## CaTcCl6 [R-3m]
ML-r²SCAN+rVV10 results
electron effective mass: 5.7 m₀

## orthorhombic CsSc2MnO5 [Immm, orthorhombic]
ML-r²SCAN+U results
electron effective mass: 1.56 m₀

## BaBiGaO4 [P21/m]
ML-r2SCAN results
electron effective mass: 1.17 m₀

## orthorhombic C14H8N6S2 [Pmm2, orthorhombic]
ML-r²SCAN+rVV10 results
electron effective mass: 3.5 m₀